# Properties predicted by machine learning for real and hypothetical materials (not simulated directly)

CdSe₄Tl₆ (P6₃mc)
functional: ML-r²SCAN and r²SCAN+rVV10
static εr: 25.9

SrV8O18 (P-1)
functional: ML-PBEsol+U
static εr: 22.9

Ba₄CaCo₄O₁₂Sr (R3̄m)
functional: ML-r²SCAN+U and HSE06
static εr: 18.1

BaSr2CrO5 (I4/mcm)
functional: ML-r²SCAN+U and HSE06
static εr: 20.8

Ni₃O₅Ti (Amm2)
functional: ML-r²SCAN+U and HSE06
static εr: 17.3

Bi₂CdF₄O₂ (I4mm)
functional: ML-r²SCAN and r²SCAN+rVV10
static εr: 31.4

AgVO3 (Cm)
functional: ML-HSE06
static εr: 14.7

Al₄BaO₁₂Sb₂ (I4/m)
functional: ML-r2SCAN
static εr: 11.2